Surrogate-model predictions

Crystal, Symmetry, System, Functional, Result
zinc-blende GaAs, -, nearest-neighbour pair of an empty Ga lattice site and a single Sb atom replacing Ga, ML-HSE06, binding energy (positive if they attract) (Sb_Ga(+2) + v_Ga(-1) → Sb_Ga–v_Ga(+1)) 0.87 eV
cubic Y2O3, Ia-3, interstitial C next to interstitial K, ML-estimated HSE06, energy released by the reaction C_i(+4) + K_i(+1) → C_i–K_i(+5) -0.89 eV
wurtzite AlN, -, Li on Al's site next to interstitial N, ML-HSE06, "complex binding energy, Li_Al(0) + N_i(+1) → Li_Al–N_i(+1) 2.88 eV"
3C-SiC, -, P atom at an interstitial site with charge +1, ML-predicted HSE06, kinetic barrier to long-range diffusion 1.97 eV